ML estimates for known or invented materials (not simulated directly)

ML-r2SCAN+rVV10 with HSE06 band edges gives tetragonal GeO<sub>2</sub>(100) on a hexagonal MoTe<sub>2</sub>(0001) substrate a valence band step from MoTe<sub>2</sub> to GeO<sub>2</sub> of -3.63 eV.

ML-r2SCAN+rVV10 with HSE06 band edges predicts that R-3m B6O(10-11) on P63/mmc MoS2(0001) has a valence band step from MoS<sub>2</sub> to B<sub>6</sub>O of -0.96 eV.

ML-r2SCAN+rVV10 with HSE06 band edges predicts that P41212 TeO2(100) on P63/m Si3N4(10-10) has a valence band step from Si<sub>3</sub>N<sub>4</sub> to TeO<sub>2</sub> of -0.58 eV.

ML-r2SCAN+rVV10 with HSE06 band edges gives cubic SrO(100) on a trigonal AgScSe<sub>2</sub>(10-10) substrate, fit 3 a valence band step from AgScSe<sub>2</sub> to SrO of -0.17 eV.

ML-r2SCAN+rVV10 with HSE06 band edges predicts that rhombohedral InGaZnO<sub>4</sub>(11-20) on an orthorhombic Sr<sub>2</sub>Ta<sub>2</sub>O<sub>7</sub>(010) substrate has a valence band step from Sr<sub>2</sub>Ta<sub>2</sub>O<sub>7</sub> to InGaZnO<sub>4</sub> of 0.92 eV.

ML-r2SCAN+rVV10 with HSE06 band edges gives R-3m TlSbTe2(0001) on P-3m1 BaMg2P2(0001) a valence band step from BaMg<sub>2</sub>P<sub>2</sub> to TlSbTe<sub>2</sub> of 0.48 eV.

ML-r2SCAN+rVV10 with HSE06 band edges gives cubic LiBr(110) on a tetragonal BaHfN<sub>2</sub>(001) substrate, fit 2 a valence band step from BaHfN<sub>2</sub> to LiBr of -3.23 eV.

ML-r2SCAN+rVV10 with HSE06 band edges gives Pnma YCuS2(001) on P21/m ZrSe3(001) a valence band step from ZrSe<sub>3</sub> to YCuS<sub>2</sub> of -0.22 eV.